HfRu(100) [Pm-3m]/Li2S(111) [Fm-3m] interface
functional: ML-r²SCAN+rVV10 with HSE06 band edges
remark: this method failed a lab check
ΦBn: 1.0 eV

P63/mmc Nb2AlC(0001) on Cmcm MgTi2O5(001)
functional: ML-r²SCAN+rVV10 with HSE06 band edges
remark: this method failed a lab check
ΦBn: 0.5 eV

LaBi(100) [Fm-3m]/Ca4Sb2O(001) [I4/mmm] interface
functional: ML-r²SCAN+rVV10 with HSE06 band edges
remark: this method failed a lab check
ΦBn: 0.8 eV

Cr(111) [Im-3m]/MgSiN2(010) [Pna2_1] interface
functional: ML-r²SCAN+rVV10 with HSE06 band edges
remark: this method failed a lab check
ΦBn: 2.6 eV

Sc5Si3(10-10) [P6_3/mcm]/Si2CN4(100) [Aea2] interface
functional: ML-r²SCAN+rVV10 with HSE06 band edges
remark: this method failed a lab check
ΦBn: 2.5 eV

P21/c MoO2(010) on F-43m CdSe(110)
functional: ML-r²SCAN+rVV10 with HSE06 band edges
remark: this method failed a lab check
ΦBn: 0.3 eV

Ni3Ge(110) [Pm-3m]/PbSe(110) [Fm-3m] interface
functional: ML-r²SCAN+rVV10 with HSE06 band edges
remark: this method failed a lab check
ΦBn: -0.1 eV

Pm-3m NbRh3(110) on R-3m Ca2AsI(0001)
functional: ML-r²SCAN+rVV10 with HSE06 band edges
remark: this method failed a lab check
ΦBn: 1.2 eV

Fm-3m Cu(100) on R-3m NaHoS2(10-14)
functional: ML-r²SCAN+rVV10 with HSE06 band edges
remark: this method failed a lab check; 4f levels left out
ΦBn: 0.7 eV

Au(100) [Fm-3m]/PbBi2S4(001) [Pnma] interface
functional: ML-r²SCAN+rVV10 with HSE06 band edges
remark: this method failed a lab check
ΦBn: -0.2 eV

Ta2N(10-10) [P-31m]/Al2O3(0001) [R-3c] interface
functional: ML-r²SCAN+rVV10 with HSE06 band edges
remark: this method failed a lab check
ΦBn: 3.7 eV

NiMnSb(111) [F-43m]/Ga2Se3(010) [Cc] interface
functional: ML-r²SCAN+rVV10 with HSE06 band edges
remark: this method failed a lab check
ΦBn: 1.0 eV

Zr(0001) [P6_3/mmc]/BaTiO3(010) [Amm2] interface
functional: ML-r²SCAN+rVV10 with HSE06 band edges
remark: this method failed a lab check
ΦBn: 0.1 eV

I4/mmm Y2BiO2(001) on Fd-3m N(110)
functional: ML-r²SCAN+rVV10 with HSE06 band edges
remark: this method failed a lab check
ΦBn: 3.0 eV

WC(10-10) [P-6m2]/Li2ZrF6(10-11) [P-31m] interface
functional: ML-r²SCAN+rVV10 with HSE06 band edges
remark: this method failed a lab check
ΦBn: 3.3 eV

W(100) [Pm-3n]/Mg2Ge(110) [Fm-3m] interface
functional: ML-r²SCAN+rVV10 with HSE06 band edges
remark: this method failed a lab check
ΦBn: 0.2 eV

Ag(100) [Fm-3m]/SrNb2O6(011) [P2_1/c] interface
functional: ML-r²SCAN+rVV10 with HSE06 band edges
remark: this method failed a lab check
ΦBn: 1.1 eV

FePt(001) [P4/mmm]/ZnFe2O4(110) [Fd-3m] interface
functional: ML-r²SCAN+rVV10 with HSE06 band edges
remark: this method failed a lab check
ΦBn: 1.0 eV

Pnma FeB(110) on Fddd Ag2SeO4(011)
functional: ML-r²SCAN+rVV10 with HSE06 band edges
remark: this method failed a lab check
ΦBn: 0.3 eV

YP(100) [Fm-3m]/YVO4(100) [I4_1/amd] interface
functional: ML-r²SCAN+rVV10 with HSE06 band edges
remark: this method failed a lab check
ΦBn: 0.4 eV

ScPd3(100) [Pm-3m]/CrN(100) [Fm-3m] interface
functional: ML-r²SCAN+rVV10 with HSE06 band edges
remark: this method failed a lab check
ΦBn: 0.5 eV

Pm-3m VRh3(110) on Fm-3m KCl(100)
functional: ML-r²SCAN+rVV10 with HSE06 band edges
remark: this method failed a lab check
ΦBn: 1.7 eV

Al(100) [Fm-3m]/ZnAl2O4(110) [Fd-3m] interface, fit 4
functional: ML-r²SCAN+rVV10 with HSE06 band edges
remark: this method failed a lab check
ΦBn: 2.0 eV

P63/mmc Be(0001) on I4/mmm Ba2ZnN2(001)
functional: ML-r²SCAN+rVV10 with HSE06 band edges
remark: this method failed a lab check
ΦBn: 1.1 eV

AuSn4(001) [Ccce]/Y2O3(110) [Ia-3] interface
functional: ML-r²SCAN+rVV10 with HSE06 band edges
remark: this method failed a lab check
ΦBn: 2.0 eV

PtCoO2(01-12) [R-3m]/RuIn3(101) [P4_2/mnm] interface
functional: ML-r²SCAN+rVV10 with HSE06 band edges
remark: this method failed a lab check
ΦBn: 0.3 eV

W2C(111) [Pbcn]/Si3N4(10-10) [P6_3/m] interface
functional: ML-r²SCAN+rVV10 with HSE06 band edges
remark: this method failed a lab check
ΦBn: 3.4 eV

Mo3B2(201) [P4/mbm]/Ca3AsN(100) [Pnma] interface
functional: ML-r²SCAN+rVV10 with HSE06 band edges
remark: this method failed a lab check
ΦBn: 1.1 eV

NbGa3(001) [I4/mmm]/ZnAl2O4(100) [Fd-3m] interface
functional: ML-r²SCAN+rVV10 with HSE06 band edges
remark: this method failed a lab check
ΦBn: 2.3 eV

VTc(100) [Pm-3m]/MoS2(0001) [R3m] interface
functional: ML-r²SCAN+rVV10 with HSE06 band edges
remark: this method failed a lab check
ΦBn: 0.6 eV

Pm-3m TbZn(110) on R-3m YOF(0001)
functional: ML-r²SCAN+rVV10 with HSE06 band edges
remark: this method failed a lab check; 4f levels left out
ΦBn: 1.5 eV

W(110) [Im-3m]/SrMg2Sb2(10-11) [P-3m1] interface
functional: ML-r²SCAN+rVV10 with HSE06 band edges
remark: this method failed a lab check
ΦBn: 0.3 eV